Machine-learning estimates, not calculations

ML-estimated r2SCAN+rVV10 predicts that ScPt (110) (Pm-3m) covered by HfIr3 (110) (Pm-3m) has a work of separation per unit area of 4.46 J m-2.

ML-estimated r2SCAN+rVV10 gives NiSi (001) (Pnma) covered by Pa (110) (I4/mmm) a work of separation per unit area of 4.31 J m-2.

ML-estimated r2SCAN+rVV10 gives I41/amd CaCrO4(100) on R-3m Tl2O(0001) a work of separation per unit area of 0.34 J m-2.

ML-estimated r2SCAN+rVV10 predicts that BAs (100) (F-43m) covered by ZrGeO4 (001) (I4_1/a) has a work of separation per unit area of 1.16 J m-2.

ML-estimated r2SCAN+rVV10 gives Pm-3m LiTl(111) on Pm-3m ThRh3(100) a work of separation per unit area of 3.1 J m-2.

ML-estimated r2SCAN+rVV10 gives Fm-3m Co2FeAl(110) on Fm-3m MgO(100) (remark: this method failed a lab check: work of separation) a work of separation per unit area of 0.81 J m-2.

ML-estimated r2SCAN+rVV10 predicts that Ca (110) (Fm-3m) covered by Cu15Si4 (110) (I-43d) has a work of separation per unit area of 2.29 J m-2.

ML-estimated r2SCAN+rVV10 predicts that Tl (0001) in contact with rock salt-type KBr (110) (remark: this method failed a lab check: a work of adhesion's change between two substrates) has an interface separation energy of 0.3 J m-2.